Predictions of a model fitted to DFT

When VYO₄ in P4/nbm is calculated with ML-HSE06 hybrid DFT, the predicted energy gap is 3.84 eV. When InTl₂O₄ in C2/m is calculated with ML-HSE06 hybrid DFT, the predicted energy gap is 1.08 eV. We ran ML-HSE06 hybrid DFT on C₇H₃Br₂N in P2₁/c and found that its predicted energy gap is 3.73 eV. We ran ML-HSE06 hybrid DFT on Hf₄LaN₆ in Cmcm and found that its predicted energy gap is 0.00 eV. When C6H14Mo2N2O8S4Zn in P21 is calculated with ML-HSE06 hybrid DFT, the predicted energy gap is 3.63 eV. When Ti₂CsSbO₆ in P1̄ is calculated with ML-HSE06 hybrid DFT, the predicted energy gap is 4.28 eV. When Ba₉Al₄In₂B₁₂Au₆ in P3̄m1 is calculated with ML-HSE06 hybrid DFT, the predicted energy gap is 0.00 eV. When MnFr₉P₇ in Cmcm is calculated with ML-HSE06 hybrid DFT, the predicted energy gap is 0.83 eV. We ran ML-HSE06 hybrid DFT on Hg₂Ag₂Te₃O₁₂ in P2₁/c and found that its predicted energy gap is 1.39 eV. When NbAlZn₂O₆ in P1 is calculated with ML-HSE06 hybrid DFT, the predicted energy gap is 4.52 eV. We ran ML-HSE06 hybrid DFT on Cu₁₂K₃RbSe₈ in Pm and found that its predicted energy gap is 1.00 eV. When ScZnLi₂O₄ in P2/c is calculated with ML-HSE06 hybrid DFT, the predicted energy gap is 0.09 eV. When TiLu₂O₅ in C2/c is calculated with an ML model of an optimally tuned hybrid with spin-orbit coupling, the predicted energy gap is 5.27 eV. We ran ML-HSE06 hybrid DFT on LuTb₆SiTe₅S₃ in R3m (remark: 4f levels left out) and found that its predicted energy gap is 0.00 eV. We ran ML-HSE06 hybrid DFT on Be8Zn4Sn3O15 in R-3m and found that its predicted energy gap is 3.23 eV. When SnC₂Si in I4̄2d is calculated with an ML model of an optimally tuned hybrid with spin-orbit coupling, the predicted energy gap is 2.33 eV.